1. hexagonal Zr(10-10)/cubic ZrO2(111): ML-r2SCAN+rVV10 with HSE06 band edges (remark: this method failed a lab check) electron barrier 0.9 eV
2. BaNiB (space group Pnma): ML-DFT-r2SCAN estimated band gap 0.0 eV
3. Al(110)/monolayer SnSe2 contact: ML-r2SCAN+rVV10 with HSE06 band edges (remark: this method failed a lab check) electron barrier 0.4 eV
4. HgBe2MgNa4As4 (space group P-4m2, #115): ML-DFT-HSE06 estimated band gap 1.2 eV
5. interface of In0.25Al0.1875Ga0.5625N with In0.3125Al0.4375Ga0.25N, strained to AlN (0001): ML-HSE06 with spin–orbit coupling (remark: this method failed a lab check) hole barrier from the first layer into the second 0.0 eV
6. ThOBr (space group P4/nmm): ML-DFT-r2SCAN shear modulus 24 GPa
7. Ba6Ca2Mn3V4O17 (space group I-4m2): ML-r2SCAN+U mean electron effective mass 4 electron masses
8. interface of CaSnO3 with KxAg1−xTaO3 (x = 0.5), strained to BaTiO3 (001): an ML model of a dielectric-dependent hybrid with spin–orbit coupling (remark: this method failed a lab check) electron barrier from the first layer into the second -0.4 eV
9. TiC(100)/monolayer GeSe contact: ML-r2SCAN+rVV10 unrelaxed work of separation 0.9 J/m²
10. RuRbCs2F6 (space group Fm-3m, #225): ML-DFT-r2SCAN mean electron effective mass 19 electron masses
11. YAgTl2Cl6 (space group P21/c, #14): ML-r2SCAN+rVV10 bulk modulus 30 GPa
12. Ca4ZrTi3Si4O20 (space group P-1), (110) surface: ML-DFT-r2SCAN ionization potential 6.8 eV
13. LaZn/3C-SiC(001): ML-r2SCAN with HSE06 band edges (remark: this method failed a lab check) electron barrier 0.4 eV
14. CuMgSmP2 (space group P3m1, #156), 300 K: ML-DFT-r2SCAN isotopically pure lattice thermal conductivity 3.1 W/(m K)
15. NaBaAgSiTe4 (space group I-4): ML-DFT-r2SCAN mean lattice thermal conductivity with one isotope of each element at 300 K by the Boltzmann equation in r2SCAN 0.5 W/(m K)
16. CaRhGe (space group P4/nmm): ML-DFT-r2SCAN plasma frequency 3.6 eV
17. Ir5Mg2Si3 (space group Pmmm, #47): ML-DFT-r2SCAN plasma energy in r2SCAN 4.1 eV
18. Cu2RhLa4Si3HCl (space group P3m1, #156): ML-DFT-PBEsol bulk modulus 77 GPa
19. Ac2Si3O9 (space group P-3m1), (0001) surface: ML-DFT-r2SCAN ionization potential 4.6 eV
20. Ru(0001) on Al-ended AlB2(0001) (aluminium diboride structure): ML-r2SCAN+rVV10 (remark: this method failed a lab check) work of separation 4.4 J/m²
21. Na(110) deposited on pseudobrookite-type Ta3N5(110): ML-r2SCAN+rVV10 (remark: this method failed a lab check) work of separation 1.0 J/m²
22. GdK3I6 (space group C2/m, #12), (010) surface: ML-DFT-r2SCAN ionization potential 6.1 eV
23. La3Pd2Ga7 (space group P-62m): ML-DFT-r2SCAN estimated band gap 0.0 eV
24. Ni(100)/monolayer SnSe contact: ML-r2SCAN+rVV10 unrelaxed work of separation 2.9 J/m²